Estimated by a model fitted to DFT

hexagonal Ti (0001) on an orthorhombic LaAsTe (101) substrate was studied in ML-r2SCAN+rVV10 (remark: this method failed a lab check: work of separation), where its work per unit area to separate the interface into two free surfaces equals 2.07 J m⁻².
Within ML-r2SCAN+rVV10, cubic YSe (100) on a cubic CoCr$_{2}$O$_{4}$ (100) substrate (remark: this method failed a lab check: work of separation) is found to have a work per unit area to separate the interface into two free surfaces of 3.09 J m⁻².
Within ML-r2SCAN+rVV10, Aea2 Si2CN4(100) on Fm-3m Tl2PtCl6(100) is found to have a work per unit area to separate the interface into two free surfaces of 0.38 J m⁻².
P4/mmm PdHg(110) on R-3m PtCoO2(0001) was studied in ML-r2SCAN+rVV10, where its work per unit area to separate the interface into two free surfaces equals 3.8 J m⁻².
Within ML-r2SCAN+rVV10, Fm-3m Au(100) on F-43m YPtSb(100) (remark: this method failed a lab check: work of separation) is found to have a work per unit area to separate the interface into two free surfaces of 2.28 J m⁻².
Within ML-r2SCAN+rVV10, Fm-3m Li2Se(110) on I4/mmm SrO2(001) is found to have a work per unit area to separate the interface into two free surfaces of 0.39 J m⁻².
tetragonal PaAs$_{2}$ (001) on an orthorhombic BaCu$_{2}$S$_{2}$ (100) substrate was studied in ML-r2SCAN+rVV10 (remark: this method failed a lab check: work of separation), where its work per unit area to separate the interface into two free surfaces equals 1.55 J m⁻².
cubic CsAu (100) on a rhombohedral GeTe (11$\bar{2}$0) substrate was studied in ML-r2SCAN+rVV10, where its work per unit area to separate the interface into two free surfaces equals 0.8 J m⁻².
Pt3Sn(111) on TaC(110) (rock salt structure) was studied in ML-r2SCAN+rVV10 (remark: this method has passed no lab check, and failed one on pairs that react), where its reversible work per unit area to separate the interface into two free surfaces equals 4.1 J m⁻².
cubic ZrRh$_{3}$ (100) on a tetragonal Ba$_{3}$In$_{2}$O$_{6}$ (001) substrate was studied in ML-r2SCAN+rVV10 (remark: this method failed a lab check: work of separation), where its work per unit area to separate the interface into two free surfaces equals 1.68 J m⁻².
Within ML-r2SCAN+rVV10, cubic ZrRh$_{3}$ (110) on a tetragonal ZrAl$_{3}$ (001) substrate is found to have a work per unit area to separate the interface into two free surfaces of 5.39 J m⁻².
Within ML-r2SCAN+rVV10, Fd-3m PrMg2(111) on Fd-3m LuRh2(111) is found to have a work per unit area to separate the interface into two free surfaces of 3.47 J m⁻².
tetragonal Nb$_{3}$B$_{2}$ (100) on a tetragonal Ni$_{3}$P (110) substrate was studied in ML-r2SCAN+rVV10, where its work per unit area to separate the interface into two free surfaces equals 3.81 J m⁻².
cubic TiC (100) on a tetragonal Hf$_{5}$Te$_{4}$ (110) substrate was studied in ML-r2SCAN+rVV10, where its work per unit area to separate the interface into two free surfaces equals 1.32 J m⁻².
Within ML-r2SCAN+rVV10, monoclinic Pd$_{5}$B$_{2}$ (100) on an orthorhombic Si$_{2}$N$_{2}$O (110) substrate (remark: this method failed a lab check: work of separation) is found to have a work per unit area to separate the interface into two free surfaces of 2.5 J m⁻².
Within ML-r2SCAN+rVV10, cubic Cs (110) on a cubic BN (100) substrate (remark: this method failed a lab check: work of separation) is found to have a work per unit area to separate the interface into two free surfaces of 1.84 J m⁻².
cubic ZnSe$_{2}$ (100) on a tetragonal NiF$_{2}$ (110) substrate was studied in ML-r2SCAN+rVV10, where its work per unit area to separate the interface into two free surfaces equals 0.48 J m⁻².
hexagonal Lu (0001) on a cubic LaSe (100) substrate was studied in ML-r2SCAN+rVV10, where its work per unit area to separate the interface into two free surfaces equals 1.48 J m⁻².
Within ML-r2SCAN+rVV10, hexagonal LaZn$_{5}$ (0001) on an orthorhombic W$_{2}$C (010) substrate is found to have a work per unit area to separate the interface into two free surfaces of 3.47 J m⁻².
Within ML-r2SCAN+rVV10, cubic BeTe (100) on a tetragonal BaTe$_{2}$ (101) substrate is found to have a work per unit area to separate the interface into two free surfaces of 0.84 J m⁻².
rhombohedral Ti$_{8}$C$_{5}$ (0001) on a cubic ErMg (111) substrate was studied in ML-r2SCAN+rVV10, where its work per unit area to separate the interface into two free surfaces equals 3.2 J m⁻².
tetragonal HfSiO$_{4}$ (110) on a cubic Li$_{3}$Sb (100) substrate was studied in ML-r2SCAN+rVV10, where its work per unit area to separate the interface into two free surfaces equals 0.76 J m⁻².
Within ML-r2SCAN+rVV10, tetragonal HfH$_{2}$ (112) on a trigonal La$_{2}$O$_{3}$ (0001) substrate (remark: this method failed a lab check: work of separation) is found to have a work per unit area to separate the interface into two free surfaces of 1.74 J m⁻².
cubic TmAu (100) on a tetragonal CoPt (001) substrate was studied in ML-r2SCAN+rVV10, where its work per unit area to separate the interface into two free surfaces equals 4.02 J m⁻².
Within ML-r2SCAN+rVV10, hexagonal NdGa$_{2}$ (10$\bar{1}$2) on an orthorhombic BeO$_{2}$H$_{2}$ (011) substrate (remark: this method failed a lab check: work of separation) is found to have a work per unit area to separate the interface into two free surfaces of 1.19 J m⁻².
orthorhombic Ca$_{2}$Sn (100) on a rhombohedral B (01$\bar{1}$2) substrate was studied in ML-r2SCAN+rVV10, where its work per unit area to separate the interface into two free surfaces equals 2.32 J m⁻².
cubic Ti$_{3}$AlC (110) on a tetragonal V$_{3}$B$_{2}$ (201) substrate was studied in ML-r2SCAN+rVV10, where its work per unit area to separate the interface into two free surfaces equals 4.84 J m⁻².
the SiO$_{2}$ (001) (α-cristobalite type)–Re (0001) interface was studied in ML-r2SCAN+rVV10 (remark: this method failed a lab check: a work of adhesion's change between two substrates), where its reversible work per unit area to separate the interface into two free surfaces equals 2.58 J m⁻².
cubic Nb$_{3}$Te (110) on an orthorhombic Ni$_{2}$Si (100) substrate was studied in ML-r2SCAN+rVV10, where its work per unit area to separate the interface into two free surfaces equals 4.91 J m⁻².
hexagonal Mg (10$\bar{1}$0) on a tetragonal Zr$_{2}$Ni (211) substrate was studied in ML-r2SCAN+rVV10, where its work per unit area to separate the interface into two free surfaces equals 2.22 J m⁻².
cubic ZrRu (100) on a tetragonal Cs$_{2}$HgO$_{2}$ (001) substrate was studied in ML-r2SCAN+rVV10 (remark: this method failed a lab check: work of separation), where its work per unit area to separate the interface into two free surfaces equals 0.82 J m⁻².
P-6m2 LiPd(10-10) on P4/nmm PbClF(001) was studied in ML-r2SCAN+rVV10 (remark: this method failed a lab check: work of separation), where its work per unit area to separate the interface into two free surfaces equals 0.88 J m⁻².